# Surrogate-model predictions

compound & symmetry & functional & C33 [GPa] \\
\hline
ordered Sr2MgSb1.5As1.5Pt4 & I-42m & ML-r²SCAN & 146 \\
ZrAl9V12Re6Tc2 & I4mm & ML-r²SCAN & 325 \\
LaY2Ti2Ga7 & I41/acd & ML-r²SCAN & 167 \\
Cr6 P1 S3 Se2 & C2/m & ML-r²SCAN & 152 \\
Ca3LaPdPt2Au & Imma & ML-r²SCAN & 99 \\
Cu2CoAsO6 & P21/m & ML-r²SCAN+U & 282 \\
Cr1 La8 Pt1 Rb1 Sr1 & I4/mmm & ML-r²SCAN & 33 \\
Ca3 Cd1 O5 Sr1 & Immm & ML-r²SCAN & 210 \\
Co1 K2 Se2 & Ibam & ML-r²SCAN+rVV10 & 57 \\
Mn1 Ni1 V4 Y4 & I4_1/amd & ML-r²SCAN & 104 \\
Ge1 Ir3 La4 & Pmm2 & ML-r²SCAN & 108 \\
CaTi6AlNi6O15 & P4mm & ML-r²SCAN & 266 \\
Ag1 Ru5 Ti4 & C2/m & ML-r²SCAN & 335 \\
Li2 Rh1 Se4 & P2/m & ML-r²SCAN & 78 \\
Al1 Ba1 Ir2 & R3m & ML-r²SCAN & 124 \\
Ba3 O6 Sb1 & P2_1/c & ML-r²SCAN & 136 \\